Machine-learning estimates, not calculations

[estimated HSE06] monoclinic HfO2, one Re atom in place of a host Hf atom and substitutional Si on the Hf site on neighbouring sites: stabilization energy of the pair in Re_Hf(+2) + Si_Hf(0) → Re_Hf–Si_Hf(+2) = 0.61 eV
[ML-predicted HSE06] wurtzite GaN, Sb on the Ga sublattice immediately neighbouring Mn substituting for Ga: binding energy for E_F pinned at mid-gap = 0.96 eV
[ML-HSE06] HfZrO4 (space group Pc), interstitial O adjacent to a single K atom replacing Zr, an ordered alloy: binding energy (positive if they attract) (K_Zr(+1) + O_i(0) → K_Zr–O_i(+1)) = 1.66 eV
[ML-estimated HSE06] α-quartz SiO2, Y_Si-K_i complex: binding energy (positive if they attract) (Y_Si(-1) + K_i(+1) → Y_Si–K_i(0)) = 1.43 eV
[ML-predicted HSE06] beta-Ga2O3, Mo occupying one Ga site next to one Mn atom in an interstitial position: neutral binding energy = 0.5 eV
[ML-HSE06] c-Si, first-neighbour pair formed by an extra Fe atom between lattice sites and the Bi-on-Si substitution: binding energy when E_F lies at mid-gap = -0.13 eV
[ML-HSE06] 4H-SiC, N replacing a Si atom next to Ti substituting for C: binding energy with pair and constituents neutral = 2.18 eV
[ML-HSE06] diamond-cubic Ge, C at an interstitial site adjacent to an interstitial C atom: binding energy (positive if they attract) (between neutral defects) = 2.57 eV